At the ML-HSE level, a-Si₀.₅₄Mg₀.₄₆O₀.₇₈₆N₀.₅₀₃ (remark: a learned potential made the glass) shows a predicted Eg including tail states of 4.08 eV.
According to ML-r²SCAN, a-Si₀.₆₄Al₀.₃₆O₁.₃₂₄N₀.₃₃₁ (remark: a learned potential made the glass) has a predicted Eg including tail states of 3.85 eV.
At the ML-r²SCAN level, amorphous 64.2SiO₂-23.5Y₂O₃-12.3TiO₂ (mol%) (remark: a learned potential made the glass) shows a predicted Eg including tail states of 3.44 eV.
At the ML-HSE level, a-As₁₇Ge₂₀Si₉S₄₇Se₇ (remark: a learned potential made the glass) shows a predicted Eg excluding tail states of 2.52 eV.
According to ML-r²SCAN, Si₀.₇₃Mg₀.₁₁Sc₀.₁Al₀.₀₆OxNy glass (N/(N+O) = 0.23) (remark: a learned potential made the glass) has a predicted Eg including tail states of 3.37 eV.
At the ML-r²SCAN+D3 level, amorphous Ga4Sb5Si86S5 (remark: a learned potential made the glass) shows a predicted Eg excluding tail states of 1.65 eV.
At the ML-r²SCAN level, amorphous Si36Ta35Y22La7 oxide (remark: a learned potential made the glass) shows a predicted Eg including tail states of 4.03 eV.
According to ML-HSE, amorphous Y43Sb42Al15 oxide (remark: a learned potential made the glass) has a predicted Eg including tail states of 4.24 eV.
According to ML-HSE, amorphous 28.5Al₂O₃-25.4Sc₂O₃-46.2SiO₂ (mol%) (remark: a learned potential made the glass) has a predicted Eg including tail states of 5.51 eV.
According to ML-r²SCAN, amorphous Al51Y35Sb14 oxide (remark: a learned potential made the glass) has a predicted Eg including tail states of 3.72 eV.
At the ML-HSE level, a-Ga₂₁As₅Te₆₃Se₁₁ (remark: a learned potential made the glass) shows a predicted Eg excluding tail states of 1.37 eV.
According to ML-r²SCAN, amorphous 47.2Al₂O₃-37.4SiO₂-15.4Sc₂O₃ (mol%) (remark: a learned potential made the glass) has a predicted Eg including tail states of 4.29 eV.